# A fitted model's guesses for materials that may not exist (not simulated directly)

According to ML-r2SCAN+rVV10 with HSE06 band edges, WC(11-20) [P-6m2] on top of CaCN2(01-12) [R-3m] (remark: this method failed a lab check) has an electron barrier of 2.16 eV.
According to ML-r2SCAN+rVV10 with HSE06 band edges, the RbLuO2(10-14) [R-3m]/Zn3P2(100) [P42/nmc] heterojunction, coincidence cell 2 has a valence offset (film less substrate) of -2.29 eV.
According to an ML model of a dielectric-dependent hybrid + SOC, the SrGeO3–Sr0.5Ba0.5TiO3 heterointerface, coherently strained to (001)-oriented NaTaO3 (remark: this method failed a lab check) has an electron barrier from the first layer into the second of 1.19 eV.
According to an ML model of a dielectric-dependent hybrid + SOC, LaScO3/LaLuO3 on KTa0.75Nb0.25O3(001) (remark: this method failed a lab check) has a hole barrier from the first layer into the second of -0.41 eV.
At the ML-DFT (r2SCAN) level, Fe2Te3As4S2 (P21/c) shows a mean electron mass of 1.47 electron masses.
According to ML-DFT (r2SCAN), the Ca8Al3(100) surface (P-1) has a work function of 2.72 eV.
At the ML-r2SCAN+rVV10 level, amorphous antimony-tellurium-selenium (23 at.% Sb, 52 at.% Te and 25 at.% Se) (remark: a learned potential made the glass) shows a formation energy of -0.01 eV/atom.
At the ML-DFT (r2SCAN) level, the Tb3Zr3Ni10Ge4(100) surface (P-1) shows a work function of 3.68 eV.
At the ML-r2SCAN+U and HSE06 level, LuBi3O6 (P-1) shows an electronic permittivity of 4.89.
At the ML-DFT (r2SCAN) level, Zn13RuW12 (P-3m1) shows a plasma frequency of 3.03 eV.
At the ML-r2SCAN+rVV10 level, Cmc21 SrBi2Ta2O9(100) on Cmcm YBO3(100) (remark: this method failed a lab check) shows a work of separation of 1.54 J/m².
According to ML-DFT (r2SCAN), Ta16Sb15Se35 (P4) has a predicted band gap of 0.00 eV.